Formula  Method  Electron injection barrier [eV]
Nb(110) on top of TeO2(101) (paratellurite structure)  ML-r2SCAN+rVV10 with HSE06 band edges  1.7
W(110) on top of AlF3(10−10) (rhombohedral trifluoride structure)  ML-r2SCAN+rVV10 with HSE06 band edges  3.4